Estimated by a model fitted to DFT

Within ML-estimated HSE06, Mn on Hf's site next to Ta on Hf's site in HfO2 in Pca21 is found to have a binding energy (positive if they attract) (Fermi level at the conduction band's bottom) of -1.43 eV.